PmY<sub>5</sub>Ta<sub>3</sub>Ru<sub>2</sub>Au<sub>3</sub> (Pmm2) was studied in ML-r2SCAN meta-GGA, where its B<sub>0</sub> equals 102 GPa.

Within ML-r2SCAN meta-GGA, V<sub>Zn</sub><sup>0</sup> in Pd<sub>2</sub>Ni<sub>9</sub>Zn (P4/mmm) (under zinc-rich conditions) is found to have a defect formation energy of 2.12 eV.

Within ML-r2SCAN with HSE06's shift, B<sub>0.6</sub>Si<sub>0.3</sub>Al<sub>0.1</sub>O<sub>1.65</sub> glass (remark: a learned potential made the glass; this method failed a lab check) is found to have a predicted Tauc gap of 7.77 eV.

HfMn2 (R-3m) was studied in ML-r2SCAN meta-GGA, where its predicted band gap equals 0.00 eV.